# Values estimated by a neural network (not simulated directly)

AsCaMgSbSr (Cmc2₁) / ML-r2SCAN meta-GGA / r2SCAN band gap before spin-orbit correction 1.26 eV
O₆SbV₂ (P4₂nm) / ML-r2SCAN meta-GGA / r2SCAN band gap before spin-orbit correction 0.52 eV